Estimated by a model fitted to DFT

estimated r2SCAN+rVV10 gives the tetragonal Mo₃B₂(110)/hexagonal ruthenium(101̄1) interface an ideal work of separation of 6.12 J m⁻².
estimated r2SCAN+rVV10 gives the orthorhombic silver selenate (001)/zircon-type calcium chromate (110) interface an ideal work of separation of 1 J m⁻².
estimated r2SCAN+rVV10 predicts that the trigonal bismuth phosphate (101̄0)/orthorhombic calcium sulfate (100) interface has an ideal work of separation of 0.92 J m⁻².
estimated r2SCAN+rVV10 gives Im-3m Li(110) on P6/mmm TaB2(10-12) an ideal work of separation of 2.61 J m⁻².
estimated r2SCAN+rVV10 gives the α-B₆O(0001)/orthorhombic platinum tetrafluoride (010) interface an ideal work of separation of 4.23 J m⁻².
estimated r2SCAN+rVV10 gives I4/mmm MoSi2(101) on Ia-3 Gd2O3(110) (remark: this method failed a lab check: work of separation) an ideal work of separation of 1.44 J m⁻².
estimated r2SCAN+rVV10 gives the C54-structured titanium disilicide (001)/cerium(001) interface (remark: this method has passed no lab check, and failed one on pairs that react) an ideal work of separation of 2.59 J m⁻².
estimated r2SCAN+rVV10 predicts that the hexagonal tungsten diboride (0001)/tetragonal calcium molybdate (101) interface (remark: this method failed a lab check: work of separation) has an ideal work of separation of 1.56 J m⁻².
estimated r2SCAN+rVV10 predicts that Hf(0001) on Mo2B(101) (CuAl2 structure) (remark: this method has passed no lab check, and failed one on pairs that react) has an ideal work of separation of 4.85 J m⁻².
estimated r2SCAN+rVV10 gives the tetragonal pentatungsten trisilicide (110)/cubic copper niobium selenide (110) interface (remark: this method failed a lab check: work of separation) an ideal work of separation of 1.9 J m⁻².
estimated r2SCAN+rVV10 gives the rhombohedral zinc hexafluorostannate (011̄2)/rhombohedral gallium oxide (011̄2) interface an ideal work of separation of 1.03 J m⁻².
estimated r2SCAN+rVV10 predicts that Au(111) on Sr-ended SrZrO3(010) (orthorhombic perovskite structure) (remark: this method failed a lab check: a work of adhesion's change between two substrates) has an ideal work of separation of 0.86 J m⁻².